formula & space group & theory & result \\
\hline
ErGaO3 & Pcca & ML-r2SCAN meta-GGA & optical dielectric constant 3.75 \\
ZnZrTa2O8 & P2 & ML-HSE06 hybrid DFT & optical dielectric constant 4.46 \\
Ta2SeO6F2 & P-3 & ML-HSE06 hybrid DFT & optical dielectric constant 3.46 \\
SrHfS₃ & #8 & ML-r2SCAN meta-GGA & electronic contribution to the dielectric constant from r2SCAN 6.79 \\